Surrogate-model predictions

compound	method	remark	W$_{sep}$ [J m-2]
AlPO$_{4}$(10$\bar{1}$2) with a Pb(001) overlayer	ML-r2SCAN+rVV10	this method failed a lab check: a work of adhesion's change between two substrates	0.3